Surrogate-model predictions

Formula  Symmetry  Case  Functional  Remark  Transition level above valence band (0/-1) [eV]
HfO2  Pca21  Cd on Hf's site next to La on Hf's site  surrogate HSE06  shallow levels aren't counted  0.9